Calculated results with some random noise added

When Lu on Hf's site next to N on O's site in monoclinic HfO2 (P21/c) is calculated with approximate DFT-HSE06, the binding energy (neutral pair from neutral constituents, energy released on pairing) is 0.94 eV.